# Neural-network predictions for possibly hypothetical materials (not calculations)

[ML-r2SCAN] Au1 Mn2 Ti2 (P4/mbm): hyperbolic window width = 0.000 eV
[ML-r2SCAN] Mg16Zn4NiIr3 (P4/mcc): hyperbolic window width = 0.000 eV
[ML-r2SCAN] Mg2ZnNb3 (Cm): hyperbolic window width = 0.000 eV
[ML-r2SCAN] Ag3 F4 Fe2 (R3̄m): hyperbolic window width = 0.924 eV
[ML-r2SCAN] Cr1 Mn4 Nb3 (P4/mmm): hyperbolic window width = 0.000 eV
[ML-r2SCAN] O6 Rb1 Ru2 (P6₃/mcm): hyperbolic window width = 0.281 eV
[ML-r2SCAN] Rh5TaZn6 (Cmmm): hyperbolic window width = 0.000 eV
[ML-r2SCAN] C2 Sn3 Ti7 (Cmmm): hyperbolic window width = 0.000 eV
[ML-r2SCAN] Ga3 In4 Na6 Zn3 (Pmm2): hyperbolic window width = 0.045 eV
[ML-r2SCAN] Fe5 N3 Ni4 Ta2 Zn1 (Cm): hyperbolic window width = 0.000 eV
[ML-r2SCAN] Au1 Ba1 Sn1 Sr1 (P3): hyperbolic window width = 0.001 eV
[ML-r2SCAN] Ni3Ge2Te2 (C2/m): hyperbolic window width = 0.000 eV
[ML-r2SCAN] Ca4 Li5 Mn2 (P2/m): hyperbolic window width = 0.000 eV
[ML-r2SCAN] Ag1 Au1 Mo2 (P4/mmm): hyperbolic window width = 0.000 eV
[ML-r2SCAN] CaYCuZn (Amm2): hyperbolic window width = 0.000 eV
[ML-r²SCAN+rVV10] La6CoBi2 (Amm2): hyperbolic window width = 0.000 eV